# Learned estimates of DFT results for possibly hypothetical materials (not first-principles results)

formula, space group, functional, estimated E_gap [eV]
Y3Sc4Ga4, Immm, ML-r2SCAN, 0.00